Estimates, from a fitted model

ML-estimated thermal conductivity [W/m·K]:
Sc0.4Yb1.6Si2O7 = 3.90
YbEr2As2 [P-3m1] = 1.89
GeBi6S10 [R-3m, rhombohedral] = 0.68
lithium tetrafluoroaluminate (LiAlF4) = 7.0
MnSbO3 = 3.89
AlSb0.59P0.41 = 15.9
scandium(III) selenide (Sc2Se3) = 2.88
RhSi0.54Ge0.46 = 10.4
GaO2 = 13.9
Zn2CdSe4 = 1.49
AuGeTe3 = 0.80
SnTaSb = 12.2
PdV2S6 = 12.6
RbYW2O8 = 2.81
Ag5RbTe3 = 0.193
AlYbF6 = 3.34